formula & space group & theory & minimum plasma frequency [eV] \\
\hline
Pd$_{5}$Y$_{3}$ & No. 55 & ML-DFT-r2SCAN & 2.8 \\
Cu$_{2}$PdSe$_{2}$ & No. 36 & ML-DFT-r2SCAN & 1.9 \\
Hf3Nb3Au2 & R32 & ML-DFT-r2SCAN & 2.7 \\
BaHfPdSn2 & P4/nmm & ML-DFT-r2SCAN & 1.1 \\
Hf$_{3}$LiTe$_{6}$ & No. 164 & ML-r²SCAN+rVV10 & 0.6 \\
Sn$_{4}$Sr$_{3}$Zr$_{2}$ & No. 14 & ML-DFT-r2SCAN & 0.8 \\
La$_{5}$Te$_{3}$PIrW$_{2}$ & No. 160 & ML-r²SCAN+rVV10 & 1.2 \\
Fe$_{3}$GaZn$_{2}$ & No. 123 & ML-DFT-r2SCAN & 3.8 \\
La$_{5}$As$_{3}$ & No. 62 & ML-DFT-r2SCAN & 1.3 \\
PdBi$_{2}$AgSe$_{4}$ & No. 10 & ML-r²SCAN+rVV10 & 3.3 \\
CuZn$_{6}$Zr$_{3}$Hf$_{2}$ & No. 166 & ML-DFT-r2SCAN & 2.7 \\
Ba2In3SnGe4 & P-4m2 & ML-DFT-r2SCAN & 1.2 \\
ZrCu & No. 160 & ML-DFT-r2SCAN & 2.5 \\
Bi$_{2}$PdHf$_{6}$ & No. 189 & ML-DFT-r2SCAN & 1.5 \\
RuSiAl$_{6}$ & No. 12 & ML-r²SCAN+rVV10 & 4.0 \\
GaCu$_{2}$Mg$_{4}$Si & No. 187 & ML-DFT-r2SCAN & 2.5 \\
Sn$_{2}$PtScBa & No. 119 & ML-DFT-r2SCAN & 2.5 \\
AgAlSc$_{2}$ & No. 123 & ML-DFT-r2SCAN & 3.7 \\
Bi$_{3}$V$_{2}$TiZr$_{3}$ & No. 6 & ML-DFT-r2SCAN & 1.2 \\
CrVGe$_{2}$ & No. 44 & ML-DFT-r2SCAN & 1.3 \\
AlNi$_{2}$Se$_{4}$ & No. 164 & ML-r²SCAN+rVV10 & 1.0 \\
MnGeRh$_{2}$S$_{4}$ & No. 186 & ML-r²SCAN+rVV10 & 1.1 \\
HgSrBaGe & No. 2 & ML-DFT-r2SCAN & 0.5 \\
Ir$_{2}$Ni$_{5}$Ge & No. 42 & ML-DFT-r2SCAN & 3.0 \\
ScAl14Ag3Au14 & C2/m & ML-DFT-r2SCAN & 3.8 \\
Ba5Sc2ReO12 & I4/mmm & ML-DFT-r2SCAN & 0.2 \\
In2Co6BiIr5Pt10 & P2/m & ML-DFT-r2SCAN & 2.2 \\
RuPt$_{4}$La$_{7}$ & No. 8 & ML-DFT-r2SCAN & 2.2 \\
Ru$_{3}$Mn$_{3}$V$_{2}$ & No. 160 & ML-DFT-r2SCAN & 2.3 \\
Ga$_{3}$Au$_{9}$La & No. 12 & ML-DFT-r2SCAN & 4.2 \\
Pt$_{4}$IrNb$_{5}$ & No. 123 & ML-DFT-r2SCAN & 4.7 \\
Lu$_{5}$Se$_{2}$ & No. 15 & ML-DFT-r2SCAN & 1.5 \\